Estimates, from a fitted model

ML-estimated volume per atom V₀ [Å³/atom]
ErInCo 19.9
K3AsTe2O9 15.9
Rb2PtCl4 (space group Cmcm) 32
NiAl2S4 (space group Pnma) 17.9
MgTmAs2Ag 22
MnSbF5 15.4
Cs2K4Zn4O7 18.2
KYP2S6 24
PSe0.2Te0.8 26
KGaOF2 12.9
monoclinic In10Mg6S21 (space group C2/m) 22
Sr2Ge3PdN6 14.5
CoH3AlSO7 9.4
Ni3F 10.6
Bi3ClS4 25
Ba3Er2(PSe4)4 28
Pr9Bi5O5 26
BaAg2SnTe5 33
Li2Ca2Ge2O7 12.4
SrMoAs2O8 14.3
Cs2SnAs2Te9 37
YIr3NiB 14.4
DyMnPd 19.7
Li2La2P3O12 12.1
In5Sb3Te3 (space group Pmm2) 34
NdY3S6 23
Cs2Ti0.39Pd0.61I6 43
Na2Ca2Si4H4O13 11.4
TiVNiO4 10.4
Ca0.98TiHg0.02O3 11.2
MnH4Eu6N2Br2 20.0
Cs2Zr18Ti6H15I9 18.3